{"compound": "SrZr(VO4)2", "space_group": "No. 164", "method": "ML-r2SCAN", "distance to the next conduction band [eV]": 0.13}
{"compound": "Hf2FeNiBi2", "space_group": "No. 122", "system": "at a temperature of 300 K", "method": "ML-r2SCAN", "four phonon percent of heat carrying phonons scattering": 3.70}